Learned estimates of DFT results for materials that may not exist:

crystal & functional & remark & ΔV$_{T}$ [V] \\
\hline
amorphous SiO2/HfO2 with an oxide layer of 50% Al and 50% Y & ML-DFT (r2SCAN) & a learned potential made the glass; this method failed a lab check; the HfO2 is largely crystalline & -0.171 \\
amorphous SiO$_{2}$–HfO$_{2}$ dielectric stack incorporating a layer of Sc–Tl–O with cation fractions of 75% Sc and 25% Tl & ML-DFT (r2SCAN) & a learned potential made the glass; this method failed a lab check; the HfO2 is largely crystalline & -0.397 \\
amorphous SiO2/HfO2 with an oxide layer of 50% Ra and 50% U & ML-DFT (r2SCAN) & a learned potential made the glass; this method failed a lab check; the HfO2 is largely crystalline & -0.567 \\
amorphous SiO2/HfO2 with an oxide layer of 75% Sn and 25% Sm & ML-DFT (r2SCAN) & a learned potential made the glass; this method failed a lab check; the HfO2 is largely crystalline & -0.137 \\
amorphous SiO$_{2}$–HfO$_{2}$ dielectric stack incorporating a layer of P–Li–O with cation fractions of 75% P and 25% Li & ML-DFT (r2SCAN) & a learned potential made the glass; this method failed a lab check; the HfO2 is largely crystalline & -0.706 \\
amorphous SiO$_{2}$–HfO$_{2}$ dielectric stack incorporating a layer of Zr–La–O with cation fractions of 75% Zr and 25% La & ML-DFT (r2SCAN) & a learned potential made the glass; this method failed a lab check; the HfO2 is largely crystalline & -0.257 \\
amorphous SiO$_{2}$–HfO$_{2}$ dielectric stack incorporating a layer of Ag–Nb–O with cation fractions of 50% Ag and 50% Nb & ML-DFT (r2SCAN) & a learned potential made the glass; this method failed a lab check; the HfO2 is largely crystalline & -0.636 \\
amorphous SiO2/HfO2 with an oxide layer of 50% B and 50% Yb & ML-DFT (r2SCAN) & a learned potential made the glass; this method failed a lab check; the HfO2 is largely crystalline & -0.196 \\
amorphous SiO2/HfO2 with an oxide layer of 75% P and 25% Ac & ML-DFT (r2SCAN) & a learned potential made the glass; this method failed a lab check; the HfO2 is largely crystalline & -0.536 \\
amorphous SiO2/HfO2 with an oxide layer of 75% Sc and 25% Ba & ML-DFT (r2SCAN) & a learned potential made the glass; this method failed a lab check; the HfO2 is largely crystalline & -0.560 \\
amorphous SiO2/HfO2 with an oxide layer of 50% Gd and 50% Nb & ML-DFT (r2SCAN) & a learned potential made the glass; this method failed a lab check; the HfO2 is largely crystalline & -0.208 \\
amorphous SiO$_{2}$–HfO$_{2}$ dielectric stack incorporating a layer of Ce–Ge–O with cation fractions of 75% Ce and 25% Ge & ML-DFT (r2SCAN) & a learned potential made the glass; this method failed a lab check; the HfO2 is largely crystalline & -0.467 \\
amorphous SiO$_{2}$–HfO$_{2}$ dielectric stack incorporating a layer of Mg–C–O with cation fractions of 75% Mg and 25% C & ML-DFT (r2SCAN) & a learned potential made the glass; this method failed a lab check; the HfO2 is largely crystalline & -0.355 \\
amorphous SiO$_{2}$–HfO$_{2}$ dielectric stack incorporating a layer of Ca–Ta–O with cation fractions of 50% Ca and 50% Ta & ML-DFT (r2SCAN) & a learned potential made the glass; this method failed a lab check; the HfO2 is largely crystalline & -0.472 \\
amorphous SiO$_{2}$–HfO$_{2}$ dielectric stack incorporating a layer of Sr–B–O with cation fractions of 75% Sr and 25% B & ML-DFT (r2SCAN) & a learned potential made the glass; this method failed a lab check; the HfO2 is largely crystalline & -0.986 \\
amorphous SiO2/HfO2 with an oxide layer of 75% C and 25% La & ML-DFT (r2SCAN) & a learned potential made the glass; this method failed a lab check; the HfO2 is largely crystalline & -0.660 \\
amorphous SiO$_{2}$/HfO$_{2}$ stack with an oxide layer whose cations are 50% polonium and 50% tantalum at a combined areal density of 3.6×10¹⁴ cm⁻² & ML-DFT (r2SCAN) & a learned potential made the glass; this method failed a lab check; the HfO2 is largely crystalline & -0.803 \\
amorphous SiO2/HfO2 with an oxide layer of 50% Th and 50% Ta & ML-DFT (r2SCAN) & a learned potential made the glass; this method failed a lab check; the HfO2 is largely crystalline & -0.254 \\
amorphous SiO$_{2}$–HfO$_{2}$ dielectric stack incorporating a layer of Ta–In–O with cation fractions of 75% Ta and 25% In & ML-DFT (r2SCAN) & a learned potential made the glass; this method failed a lab check; the HfO2 is largely crystalline & -0.159 \\
amorphous SiO$_{2}$–HfO$_{2}$ dielectric stack incorporating a layer of Tb–U–O with cation fractions of 75% Tb and 25% U & ML-DFT (r2SCAN) & a learned potential made the glass; this method failed a lab check; the HfO2 is largely crystalline & -0.281 \\
amorphous SiO$_{2}$–HfO$_{2}$ dielectric stack incorporating a layer of Lu–Ba–O with cation fractions of 75% Lu and 25% Ba & ML-DFT (r2SCAN) & a learned potential made the glass; this method failed a lab check; the HfO2 is largely crystalline & -0.580 \\
amorphous SiO$_{2}$–HfO$_{2}$ dielectric stack incorporating a layer of Yb–Ge–O with cation fractions of 75% Yb and 25% Ge & ML-DFT (r2SCAN) & a learned potential made the glass; this method failed a lab check; the HfO2 is largely crystalline & -0.212 \\
amorphous SiO$_{2}$–HfO$_{2}$ dielectric stack incorporating a layer of Na–Ta–O with cation fractions of 75% Na and 25% Ta & ML-DFT (r2SCAN) & a learned potential made the glass; this method failed a lab check; the HfO2 is largely crystalline & -1.332 \\
amorphous SiO$_{2}$/HfO$_{2}$ stack with an oxide layer whose cations are 50% silver and 50% calcium at a combined areal density of 3.6×10¹⁴ cm⁻² & ML-DFT (r2SCAN) & a learned potential made the glass; this method failed a lab check; the HfO2 is largely crystalline & -1.032 \\